Within ML-r²SCAN+U, Ca3CrCuRu3O13 (Pnna) (at 300 K) is found to have a median lifetime (heat carriers) of 8 ps. Within ML-r²SCAN, rhombohedral gallium fluoride (at 300 K) is found to have a median lifetime (heat carriers) of 7 ps.